ML-r2SCAN+rVV10 shifted to the HSE06 gap gives RbKPS (P3m1) a photon energy at which the direct absorption coefficient reaches 10 μm⁻¹ of 3.18 eV.
ML-DFT-r2SCAN gives Ba4NiFeN4 (C2) a magnetization of 0.002 T.